These notes report only estimates from a machine-learned model of what the named methods would give, not calculations or measurements. Some random noise has been added.

In this work, the E_bind for neutral defects (> 0 is attractive) for the complex formed by Cl substituting for N and Hf substituting for B in h-BN at the surrogate hybrid DFT (HSE06) level is 3.8 eV.
The table lists the surrogate hybrid DFT (HSE06) pair binding energy for neutral defects (positive means attraction) for Cd on In's site next to interstitial Zr in InGaZnO4 (P2/m, an ordered alloy) as 3.82 eV.
The predicted complex binding energy (positive if bound) for neutral defects for Sb on B's site next to Zn on B's site in zinc-blende BN, using surrogate hybrid DFT (HSE06), is 4.2 eV.
Note that the surrogate hybrid DFT (HSE06) E_bind (neutral pair from neutral constituents, isolated defects minus complex) for a complex of a Zr interstitial defect and a Pd-for-In substitution (Zr(i)–Pd(In)) in InP is about 1.7 eV.
With exchange and correlation described by surrogate hybrid DFT (HSE06), the binding energy (positive if they attract) (between neutral defects) for H on S's site next to Zn on Mo's site in 2H-MoS2 (P63/mmc) is 1.1 eV.
The table lists the surrogate hybrid DFT (HSE06) pair binding energy for neutral pair from neutral constituents (energy released on pairing) for the Pd_i–W_i complex in cuprite Cu2O as 2.76 eV.
Method: surrogate hybrid DFT (HSE06); property: binding energy (neutral defects, isolated defects minus complex); structure: the S interstitial complexed with the Nb interstitial in quartz-type GeO2; value: 4.3 eV.
[surrogate hybrid DFT (HSE06)] The binding energy (separated minus paired, all defects neutral) for an adsorbed palladium atom paired with an added boron atom on top of the layer at nearest-neighbour distance in monolayer MoTe2 is about 1.6 eV.
If surrogate hybrid DFT (HSE06) is used for As on O's site next to Bi on O's site in rutile SnO2 (P42/mnm), the resulting binding energy (positive if they attract) (between neutral defects) is 0.49 eV.
For a system consisting of the Sr_La–Pd_i complex in rhombohedral perovskite lanthanum aluminate, the surrogate hybrid DFT (HSE06) association energy (neutral pair from neutral constituents, isolated defects minus complex) is 4.3 eV.
Surrogate hybrid DFT (HSE06) complex binding energy (neutral pair from neutral constituents, positive = bound) for a vacancy of Sn next to interstitial Au in alpha-SnO (P4/nmm): about 0.9 eV.
The entry for Br incorporated on the O sublattice complexed with an interstitial C atom in corundum (alumina) records the surrogate hybrid DFT (HSE06) binding energy of the complex for neutral pair from neutral constituents (positive = bound) as about 3.55 eV.
